At the ML-r²SCAN level, La₂Ta₂Ag (space group P4/mbm) shows a bulk modulus of 70 GPa.